Estimated by a model fitted to DFT

Formula, Space group, Case, Functional, Complex binding energy for total charge -4 [eV]
HfO2, Pca21, P occupying one O site adjacent to Ag on the Hf sublattice, ML-estimated HSE06, 0.05